Neural-network predictions for real and hypothetical materials (not first-principles results).

Ba4H13Ni3Se3Sm2 (Ibam, orthorhombic)
functional: ML-DFT-r2SCAN
remark: 4f moments left out
magnetization: 0.008 T

intermetallic MgTi4Co5 (R-3m, rhombohedral)
functional: ML-DFT-r2SCAN
magnetization: 0.269 T

Cd2In5Li5Ni3O15 (Imm2, orthorhombic)
functional: ML-DFT-r2SCAN
magnetization: 0.001 T

MgO11P2V2 (C2, monoclinic)
functional: ML-r2SCANh
magnetization: 0.005 T